ML-r2SCAN+U predicts that a neutral O vacancy in BaMoSi2O6 [C2/c] (O-rich) has an E_form of 5.64 eV.
ML-DFT (r2SCAN) gives a (110)-oriented Sr23MgNb4O32 surface [#8] an E_vac − E_VBM of 2.23 eV.